Estimated by a model fitted to DFT

{"formula": "MgGeAs2(110) (I-42d)/CdSnP2(110) (I-42d)", "xc": "ML-predicted r2SCAN+rVV10", "ideal work of separation (W_sep) [J m⁻²]": 1.51}
{"formula": "MoO2(010) (P21/c)/Sb2Te2Se(0001) (R-3m)", "xc": "ML-predicted r2SCAN+rVV10", "remark": "this method failed a lab check: work of separation", "ideal work of separation (W_sep) [J m⁻²]": 0.27}
{"formula": "NaInSe2(01-12) (R-3m)/CdS(11-20) (P63mc)", "xc": "ML-predicted r2SCAN+rVV10", "ideal work of separation (W_sep) [J m⁻²]": 0.44}
{"formula": "BaTiF6(11-20) (R-3m)/Rb2PbCl6(111) (Fm-3m)", "xc": "ML-predicted r2SCAN+rVV10", "ideal work of separation (W_sep) [J m⁻²]": 0.27}
{"formula": "LaRh2(111) (Fd-3m)/Pt5Se4(001) (P21/c)", "xc": "ML-predicted r2SCAN+rVV10", "ideal work of separation (W_sep) [J m⁻²]": 2.29}
{"formula": "I4/mcm Ba3SiO5(001) on Fm-3m K2SnCl6(100)", "xc": "ML-predicted r2SCAN+rVV10", "ideal work of separation (W_sep) [J m⁻²]": 0.57}
{"formula": "Pm(0001) (P63/mmc)/V3Si(100) (Pm-3n)", "xc": "ML-predicted r2SCAN+rVV10", "ideal work of separation (W_sep) [J m⁻²]": 3.13}
{"formula": "Cs2PtCl6(110) (Fm-3m)/GdAlO3(100) (Pnma)", "xc": "ML-predicted r2SCAN+rVV10", "ideal work of separation (W_sep) [J m⁻²]": 1}
{"formula": "La(111)/OsO2(101) interface", "xc": "ML-predicted r2SCAN+rVV10", "remark": "this method has passed no lab check, and failed one on pairs that react", "separation work [J m⁻²]": 4.38}
{"formula": "Pb(001)/corundum-structured Al2O3(0001) interface", "xc": "ML-predicted r2SCAN+rVV10", "remark": "this method failed a lab check: a work of adhesion's change between two substrates", "separation work [J m⁻²]": 0.55}
{"formula": "Sn(100) on ThO2(111) (fluorite structure)", "xc": "ML-predicted r2SCAN+rVV10", "remark": "this method failed a lab check: a work of adhesion's change between two substrates", "separation work [J m⁻²]": 0.47}
{"formula": "FePt(100) (P4/mmm)/TaSb2(10-1) (C2/m)", "xc": "ML-predicted r2SCAN+rVV10", "ideal work of separation (W_sep) [J m⁻²]": 2.9}